Properties predicted by machine learning for possibly hypothetical materials (not simulated directly)

We ran ML-r2SCAN on Ge2Ni8Ru (space group Immm) and found that its ε2 at 0.5 eV excluding the intraband (Drude) term is 99. We ran ML-r2SCAN on CuHfRhZr (space group Amm2) and found that its total density of states (TDOS) at EF is 0.72 per eV per atom. We ran ML-r2SCAN on Sr6Sn2SO (space group P63/mmc) and found that its polaron-renormalized hole effective mass is 0.221 m_0. We ran ML-r2SCAN on BiCCa4Zn (space group Cmcm) and found that its width of the energy range where the principal components of Re ε differ in sign is 0.007 eV.